{"formula": "HoZnIn", "sg": "P63/mmc", "xc": "ML-r²SCAN", "reflectivity (450 nm) [%]": 42.7}
{"formula": "MnNiP2Sr", "sg": "I-4m2", "xc": "ML-r²SCAN", "unscreened free-electron (Drude) plasma energy [eV]": 3.55}
{"formula": "Cu3TaTe2Se2", "sg": "Cmm2", "case": "at 300 K", "xc": "ML-r²SCAN", "κL,c [W m-1 K-1]": 4.6}
{"formula": "Hg4S3Se3Te6Zn8", "sg": "Fmm2", "xc": "ML-r²SCAN", "max. e31,f (clamped film) [C m⁻²]": 0.174}
{"formula": "AgBaPt2Zn2", "sg": "P-3m1", "xc": "ML-r²SCAN", "atomisation energy per atom including spin-orbit effects [eV atom⁻¹]": 3.55}
{"formula": "LaGa14As8P7", "sg": "P-4m2", "xc": "ML-r²SCAN", "Fröhlich polaron constant α of conduction electrons": 0.148}
{"formula": "Se4Sn2Th", "sg": "P42/mbc", "xc": "ML-r²SCAN", "polaron mass for holes [m₀]": 0.59}
{"formula": "Li3Na3O9Sc4", "sg": "P2/m", "xc": "ML-HSE06, of the electrons alone, at long wavelengths", "optical birefringence": 0.129}